Machine-learning estimates, not calculations

We ran ML-estimated HSE06 on As occupying one O site adjacent to Lu at a site normally held by Hf in polar orthorhombic HfO2 and found that its charge-neutral pair binding energy is 2.3 eV.